Learned estimates of DFT results for materials that may not exist (not first-principles results).

ML-r2SCAN gives the (11$\bar{2}$2) surface plane of Tm$_4$Mo$_2$Se$_9$ (P$\bar{3}$c1) (remark: 4f levels left out) an ionization energy of 4.94 eV.
ML-r2SCAN gives the (010) surface plane of Bi$_8$SiF$_6$ (Pmc2$_1$) an ionization energy of 4.88 eV.
ML-r2SCAN predicts that the (0001) surface of Na3PdGa3O8 (R-3m) has an ionization energy of 2.17 eV.
ML-r2SCAN predicts that the (001) surface plane of La$_4$Cu$_4$O$_4$SeS$_3$ (P4mm) has an ionization energy of 5.13 eV.